Estimated by a model fitted to DFT

According to ML-estimated HSE06, an In-on-Hf substitution paired with a Hf monovacancy in baddeleyite-type HfO2 has an association energy (positive means attraction) for In(Hf)⁰ + V(Hf)⁺ -> (In(Hf)–V(Hf))⁺ of 0.71 eV.

According to ML-estimated HSE06, a Nb-on-Ga substitution paired with interstitial Ga in beta-Ga2O3 has an association energy (positive means attraction) for Fermi energy at mid-gap of -1.44 eV.

At the estimated HSE06 level, Al on a lattice site paired with In on a lattice site in Ge-I shows an association energy (positive means attraction) for Al(Ge)⁻ + In(Ge)⁻ + h⁺ -> (Al(Ge)–In(Ge))⁻ of -0.27 eV.

According to ML-estimated HSE06, a Hf-on-Al substitution paired with a Se-on-O substitution in alpha-Al2O3 (space group R-3c) has an association energy (positive means attraction) for neutral pair from neutral constituents of 0.43 eV.

According to estimated HSE06, Bi on Si's site next to interstitial Cl in diamond cubic Si (space group Fd-3m) has an association energy (positive means attraction) for Bi(Si)⁺ + Cl(i)⁺ -> (Bi(Si)–Cl(i))²⁺ of -0.37 eV.

According to ML-HSE06, F at an interstitial site paired with interstitial O in α-quartz O2Si has an association energy (positive means attraction) for neutral pair from neutral constituents of 1.91 eV.

According to ML-estimated HSE06, a Se-on-F substitution paired with a Te-on-F substitution in fluorite CaF2 has an association energy (positive means attraction) for Se(F)⁰ + Te(F)⁺ -> (Se(F)–Te(F))⁺ of 2.57 eV.

According to ML-estimated HSE06, a N-on-O substitution paired with a Ti-on-In substitution in bixbyite In2O3 (space group Ia-3) has an association energy (positive means attraction) for Fermi energy at the conduction band edge of 0.55 eV.

At the estimated HSE06 level, a Hf-on-Ga substitution paired with a Sb-on-Ga substitution in zinc-blende AsGa (space group F-43m) shows an association energy (positive means attraction) for Hf(Ga)⁺ + Sb(Ga)²⁺ -> (Hf(Ga)–Sb(Ga))³⁺ of -0.56 eV.

According to surrogate HSE06, Ti on La's site next to a vacancy of O in rhombohedral LaAlO3 (space group R-3c) has an association energy (positive means attraction) for Ti(La)⁰ + V(O)⁺ -> (Ti(La)–V(O))⁺ of 0.33 eV.

According to surrogate HSE06, a Ti-on-Si substitution paired with a Si monovacancy in sinoite (N2OSi2) has an association energy (positive means attraction) for Ti(Si)⁰ + V(Si)⁻ -> (Ti(Si)–V(Si))⁻ of 1.36 eV.

According to estimated HSE06, Fe at an interstitial site paired with Ni at an interstitial site in A-type La2O3 has an association energy (positive means attraction) for Fe(i)²⁺ + Ni(i)⁺ -> (Fe(i)–Ni(i))³⁺ of -0.01 eV.